Machine-learning estimates, not calculations

monoclinic HfO2, As on Hf's site next to W on Hf's site
functional: estimated HSE06
fixed-charge binding energy (q = 0): 0.52 eV

SiC, mobile interstitial Cu in the 0 charge state, 4H
functional: estimated HSE06
energy barrier for diffusion (excluding formation): 0.99 eV

diamond, C_i defect in the first coordination shell of the Au_C substitutional defect
functional: ML-predicted HSE06
remark: shallow levels aren't counted
E(-1/-2) − E_VBM: 4.29 eV

α-Al2O3, C on Al's site next to Sn on Al's site
functional: ML-HSE06
complex binding energy for total charge -2: 2.34 eV